Estimates, from a fitted model

For each compound: ML-estimated enthalpy of formation [eV/atom]; ML-estimated highest phonon frequency [cm-1]; ML-estimated bulk modulus [GPa]; ML-estimated room-temperature thermal conductivity [W/(m K)]; ML-estimated shear modulus [GPa]
iridium carbide (IrC) | 0.21, 750, 310, 53, 140
MgPt₂ intermetallic | -0.60, 264, 170, 42.7, 64
cesium yttrium oxide (CsYO₂) | -3.0, 466, 80, 2.41, 47
cesium indium bromide (Cs₂In₃Br₁₁) | -1.3, 231, 10, 0.474, 5.4
tin chloride (SnCl₄) | -1.1, 402, 8, 1.25, 4.6
cesium chromium sulfide (Cs₂Cr₃S₁₀) | -0.8, 492, 22, 1.69, 13
KZr₃ intermetallic | 0.05, 224, 33, 17.6, 17
ZnH₄Br₆N | -0.64, 2124, 11, 0.76, 5.4
barium vanadium palladium oxide (Ba₃V₆Pd₂O₂₀) | -2.5, 948, 52, 1.95, 21
TiSiSe₄ | -0.9, 505, 31, 1.54, 20
Ce₂Rh₁₇ intermetallic | -0.25, 254, 210, 39.8, 100
F₂Rb | -2.0, 466, 22, 1.30, 7.6
Sr4YFe3O10 | -2.7, 719, 130, 3.12, 53
monoclinic MoAsH₃O₇ (P2₁/m, no. 11) | -1.4, 2391, 29, 2.27, 18
S₀.₉₅Y₀.₀₅O₂ | -1.3, 1269, 11, 2.59, 6.8
potassium palladium iodide (K₂PdI₄) | -1.1, 209, 11, 0.88, 5.7
PbBa₁₃ intermetallic | -0.17, 94.9, 11, 0.68, 5.8
Sc3Ta6In3N2O21 | -2.9, 876, 200, 2.32, 80
gold iodide (AuI₃) | -0.06, 183, 13, 0.71, 6.9
cobalt iron oxide (Co₃FeO₄) | -1.3, 485, 170, 6.6, 60
In₀.₃₈Pd₁.₆₂ intermetallic | -0.37, 202, 170, 66, 51
Ru₃Co intermetallic | 0.04, 252, 280, 57, 150
WGeO₄ | -2.0, 835, 190, 6.5, 90
iridium platinum oxide (IrPtO₃) | -0.68, 667, 240, 15.5, 69